Machine-learning estimates, not calculations

Q: What does surrogate r²SCAN+rVV10 give for TiAl3-type NbGa3 (101)/rhombohedral CaPdF6 (11-20) (remark: this method failed a lab check: work of separation)?
A: The work of separation is 3.06 J/m².

Task: estimate the surrogate r²SCAN+rVV10 result for hexagonal YCu5 (11-21)/orthorhombic RuB2 (001).
Answer: work of separation 4 J/m²

Task: estimate the surrogate r²SCAN+rVV10 result for Pm-3m ErMg(100) on I4/mcm Hf2Si(211).
Answer: work of separation 2.66 J/m²

Task: estimate the surrogate r²SCAN+rVV10 result for cubic InSb (110)/β-BeO2H2 (001).
Answer: work of separation 0.34 J/m²

Task: estimate the surrogate r²SCAN+rVV10 result for zinc-blende BN (100)/inverse perovskite K3AuO (100).
Answer: work of separation 1.42 J/m²

Task: estimate the surrogate r²SCAN+rVV10 result for face-centered cubic Au (110)/hexagonal Tc (10-11).
Answer: work of separation 3.49 J/m²

Q: What does surrogate r²SCAN+rVV10 give for Pnma YScO3(110) on Cmc21 Si2N2O(110)?
A: The work of separation is 2.56 J/m².

Task: estimate the surrogate r²SCAN+rVV10 result for orthorhombic CaTi2O4 (001)/C11b TaNi2 (112).
Answer: work of separation 2.15 J/m²

Task: estimate the surrogate r²SCAN+rVV10 result for cubic ZrN (100)/orthorhombic Ba2ZnSb2 (010) (remark: this method failed a lab check: work of separation).
Answer: work of separation 0.86 J/m²

Q: What does surrogate r²SCAN+rVV10 give for P4/nmm PrOI(001) on R-3m RbTmO2(0001)?
A: The work of separation is 0.15 J/m².

Q: What does surrogate r²SCAN+rVV10 give for trigonal ZrSe2 (0001)/rhombohedral Bi2Te3 (0001)?
A: The work of separation is 0.24 J/m².

Q: What does surrogate r²SCAN+rVV10 give for Fm-3m Al(110) on Fm-3m CaS(100) (remark: this method failed a lab check: work of separation)?
A: The work of separation is 0.62 J/m².

Q: What does surrogate r²SCAN+rVV10 give for Im-3m Mo(110) on Fd-3m Gd2Sn2O7(110) (remark: this method failed a lab check: work of separation)?
A: The work of separation is 1.5 J/m².

Q: What does surrogate r²SCAN+rVV10 give for face-centered cubic Rh (100)/cubic RuAl (110)?
A: The work of separation is 4.86 J/m².

Task: estimate the surrogate r²SCAN+rVV10 result for P63/mmc Zr(0001) on P42/mnm SnO2(101) (remark: this method failed a lab check: work of separation).
Answer: work of separation 6.11 J/m²

Task: estimate the surrogate r²SCAN+rVV10 result for hexagonal Sr (10-10)/trigonal AlPO4 (0001) (remark: this method failed a lab check: work of separation).
Answer: work of separation 2.26 J/m²

Task: estimate the surrogate r²SCAN+rVV10 result for R-3m RbTbSe2(0001) on P42/ncm AuI(001).
Answer: work of separation 0.25 J/m²

Task: estimate the surrogate r²SCAN+rVV10 result for rhombohedral Sb2Te3 (0001)/hexagonal Si3N4 (0001).
Answer: work of separation 1.02 J/m²

Q: What does surrogate r²SCAN+rVV10 give for Pa-3 PdSb2(111) on P63/mmc Ta2AlC(0001)?
A: The work of separation is 3.37 J/m².

Task: estimate the surrogate r²SCAN+rVV10 result for Fm-3m Na2Se(111) on P4mm PbTiO3(100).
Answer: work of separation 0.92 J/m²

Q: What does surrogate r²SCAN+rVV10 give for trigonal HfTe2 (0001)/tetragonal Ti4O5 (100)?
A: The work of separation is 1.27 J/m².

Task: estimate the surrogate r²SCAN+rVV10 result for tetragonal TlAlF4 (001)/monoclinic Sr2B2O5 (001).
Answer: work of separation 0.54 J/m²

Task: estimate the surrogate r²SCAN+rVV10 result for Im-3m Nb(110) on Fm-3m Li2O(111) (remark: this method failed a lab check: work of separation).
Answer: work of separation 0.62 J/m²

Task: estimate the surrogate r²SCAN+rVV10 result for cubic Ca (110)/ilmenite-type CaSnO3 (10-14) (remark: this method failed a lab check: work of separation).
Answer: work of separation 2.3 J/m²

Task: estimate the surrogate r²SCAN+rVV10 result for TiSi2 (001) [Fddd]/tetragonal PbTiO3 (100) (remark: this method failed a lab check: work of separation).
Answer: work of separation 1.7 J/m²

Q: What does surrogate r²SCAN+rVV10 give for Pm-3m Cu3Au(111) on R-3m Sr3P2O8(0001) (remark: this method failed a lab check: work of separation)?
A: The work of separation is 0.6 J/m².

Task: estimate the surrogate r²SCAN+rVV10 result for cubic LiCl (100)/trigonal Tm2O2S (01-11).
Answer: work of separation 0.66 J/m²

Task: estimate the surrogate r²SCAN+rVV10 result for tetragonal Cu2CdSnS4 (001)/orthorhombic BaI2 (100).
Answer: work of separation 0.29 J/m²

Task: estimate the surrogate r²SCAN+rVV10 result for P63/mmc Er(0001) on Im-3m Nb(111).
Answer: work of separation 3.19 J/m²

Q: What does surrogate r²SCAN+rVV10 give for M'-type GdTaO4 (010)/cubic CdF2 (110)?
A: The work of separation is 1.15 J/m².

Task: estimate the surrogate r²SCAN+rVV10 result for Fm-3m PaAs(100) on P-3m1 CaCd2P2(10-11) (remark: this method failed a lab check: work of separation).
Answer: work of separation 1.29 J/m²

Q: What does surrogate r²SCAN+rVV10 give for R-3m PdCoO2(0001) on R-3m CsICl2(12-32) (remark: this method failed a lab check: work of separation)?
A: The work of separation is 1.67 J/m².